Predictions of a model fitted to DFT for real and hypothetical materials.

With ML-r²SCAN, we obtain for Y6Ta12In10Cu5 (space group P-3m1) an ω_p of 2.1 eV.

Calculations on Te5Se8 (space group I4/mmm) with ML-r²SCAN+rVV10 yield an ω_p of 3.4 eV.

With ML-BEEF-vdW, on RPBE's structures, we obtain for the (001) surface of Ta6Se (space group P-1) a BEEF-vdW hydrogen adsorption energy E_ads of -1.0 eV.

With ML-r²SCAN with HSE06 band edges, we obtain for Hg vacancy in HgCd2Te3 (space group I-4m2) (in the growth that favours it most) (remark: further charges may be stable) a ΔH_f (E_F = E_VBM + E_g/2) of 1.1 eV.

Calculations on a neutral Li vacancy in LiMnHf4V8 (space group Cm) (Li-rich) with ML-r²SCAN yield an energy of formation of 1.6 eV.

Calculations on a (0 1 1)-oriented surface of LaFe2Mo6O13 (space group P1) with an ML model of the study of adsorption in HSE06+D4 (starting from r²SCAN's structures) yield an energy of adsorption of oxygen from D4-corrected HSE06 of -0.6 eV.

Calculations on a (1 1 0)-oriented surface of Ag2Cu4Se3 (space group C2/m) with ML-r²SCAN yield a surface energy γ of 0.3 J m⁻².

Calculations on a (1 1 0)-oriented surface of MnAs2O4 (space group P42/mbc) with ML-r²SCAN yield a surface energy γ of 0.3 J m⁻².